Learned estimates of DFT results for possibly hypothetical materials (not calculations):

BaCaSnP$_2$ [Cmc2$_1$, #36]
functional: ML-HSE06 hybrid DFT
n$_{max}$ − n$_{min}$: 0.250

NaGaOS [P2$_1$/c, #14]
functional: ML-HSE06 hybrid DFT
n$_{max}$ − n$_{min}$: 0.180

MgAg$_2$MnV$_2$O$_8$ [P$\bar{3}$, #147]
functional: ML-HSE06 hybrid DFT
n$_{max}$ − n$_{min}$: 0.043

MnW$_2$O$_6$ [Pbcn, #60]
functional: ML-HSE06 hybrid DFT
n$_{max}$ − n$_{min}$: 0.189

LiUO3 [R3c]
functional: ML-HSE06 hybrid DFT
n$_{max}$ − n$_{min}$: 0.022

Ag$_2$CdSnTeO$_3$ [Cm, #8]
functional: ML-r2SCAN and r2SCAN+rVV10
n$_{max}$ − n$_{min}$: 0.188

CdThBr$_6$ [Pmma, #51]
functional: ML-HSE06 hybrid DFT
n$_{max}$ − n$_{min}$: 0.152

Ga6Ge2Mo2SeO22 [R-3]
functional: ML-HSE06 hybrid DFT
n$_{max}$ − n$_{min}$: 0.042

ThSn$_4$Se$_4$S$_6$ [P2$_1$3, #198]
functional: ML-r2SCAN meta-GGA
n$_{max}$ − n$_{min}$: 0.005

Sr$_3$MgO$_4$ [P$\bar{1}$, #2]
functional: ML-PBE0, of the electrons alone, at long wavelengths
n$_{max}$ − n$_{min}$: 0.012

Zr$_2$Ni$_2$InBi [P$\bar{1}$, #2]
functional: ML-r2SCAN meta-GGA
n$_{max}$ − n$_{min}$: 0.045

Zn$_4$P$_2$O$_9$ [P2$_1$, #4]
functional: ML-r2SCAN meta-GGA
n$_{max}$ − n$_{min}$: 0.019

Cs2CaBr4O12 [P4/mmm]
functional: ML-HSE06 hybrid DFT
n$_{max}$ − n$_{min}$: 0.036

CaYTaO$_5$ [Pbca, #61]
functional: ML-r2SCANh, of the electrons alone, at long wavelengths
n$_{max}$ − n$_{min}$: 0.036

KCr$_2$In$_4$BiS$_2$O$_{20}$ [C2/c, #15]
functional: ML-HSE06 hybrid DFT
n$_{max}$ − n$_{min}$: 0.073

Ti$_7$SnNb$_4$O$_{26}$ [P2/m, #10]
functional: ML-HSE06, of the electrons alone, at long wavelengths
n$_{max}$ − n$_{min}$: 0.176